crystal & functional & interface energy [J/m²] \\
\hline
Zr₂Ag in contact with GaN(0001) & ML-r2SCAN & -0.62 \\